Calculated results with some random noise added

approximate HSE06 gives C on O's site next to interstitial H in HfZrO4 [Pc] (an ordered alloy) a neutral-state association energy of 3.43 eV.
approximate HSE06 predicts that a nearest-neighbor pair of a nitrogen vacancy and iron substituting for gallium in wurtzite GaN has a binding energy (positive if they attract) (Fe_Ga(0) + v_N(+2) → Fe_Ga–v_N(+2)) of 0.19 eV.
approximate HSE06 predicts that a complex of interstitial oxygen and interstitial oxygen in hexagonal La2O3 has a binding energy (positive if they attract) (between neutral defects) of -0.87 eV.
approximate HSE06 predicts that Li on Ga's site next to Zr on Ga's site in β-Ga2O3 [C2/m] has an association energy for Li_Ga(-1) + Zr_Ga(+1) → Li_Ga–Zr_Ga(0) of 0.34 eV.
approximate HSE06 predicts that the Cr_i defect and Ge on the Si sublattice side by side in silicon has a stabilization energy of the pair in Ge_Si(0) + Cr_i(+1) → Ge_Si–Cr_i(+1) of 0.07 eV.
approximate r2SCAN gives As atom at an interstitial site in the -1 charge state in C [Fd-3m] (diamond-cubic) (remark: The program warned of excitonic_instability at the lowest form or on the highest hop, so an electronic state may not be the lowest; At the highest saddle the closed shell isn't the lowest electronic state; If the spin changes on the way, to 2 unpaired electrons, the barrier in r2SCAN could be as low as 7.31 eV; If the spin changes on the way, to 2 unpaired electrons, the barrier in HSE06 could be as low as 7.57 eV) a migration barrier (in all three dimensions) of 7.68 eV.
approximate HSE06 gives the P_Si substitutional defect paired with C occupying one N site at nearest-neighbour distance in sinoite (Si2N2O) an energy of the 0/-2 transition above the valence band top of 5.44 eV.
approximate HSE06 predicts that a complex of sulfur in place of one oxygen atom and sulfur on the oxygen site in monoclinic HfO2 [P21/c] (remark: a level of S_O–S_O may be missing) has a neutral binding energy of 0.49 eV.
approximate r2SCAN predicts that the +1 state of H_i in zinc-blende ZnS has a long-range migration barrier (in all three dimensions) of 0.98 eV.
approximate HSE06 gives substitutional Ge on the Si site next to F occupying one C site in 4H-SiC a binding energy (positive if they attract) (F_C(+1) + Ge_Si(0) → F_C–Ge_Si(+1)) of -0.02 eV.
approximate HSE06 gives substitutional Mg on the Si site and one F atom in an interstitial position on neighbouring sites in alpha-quartz SiO2 [P3221] (remark: Mg_Si–F_i(-3) may not be converged; Mg_Si–F_i can rearrange into a lower defect; F_i can rearrange into a lower defect) an energy released by the reaction Mg_Si(-2) + F_i(-1) → Mg_Si–F_i(-3) of -1.21 eV.
approximate HSE06 gives C on the S sublattice directly beside one H atom in an interstitial position in bulk 2H-WS2 a fixed-charge binding energy for C_S(-1) + H_i(0) → C_S–H_i(-1) of 4.4 eV.
approximate HSE06 predicts that the F-on-O substitution adjacent to Y on the Al sublattice in alpha-Al2O3 [R-3c] has a neutral complex dissociation energy of 1.06 eV.
approximate r2SCAN predicts that Br on interstitial sites in charge state -1 in WSe2 [P63/mmc] (bulk 2H) (remark: r2SCAN's barrier changed by -0.36 eV from the smaller supercell to the larger, so it may not be converged in the cell's size) has a long-range migration barrier (within the (0 0 1) plane) of 1.41 eV.
approximate HSE06 gives a nearest-neighbor pair of a V_Ge vacancy and N in place of one Ge atom in germanium a thermodynamic -2/-3 level above the valence band of 0.7 eV.
approximate HSE06 predicts that substitutional Zn on the Al site directly beside Ti substituting for Al in wurtzite AlN (remark: at or just beyond a band edge in HSE06) has a ε(-1/-2) − E_V of 5.37 eV.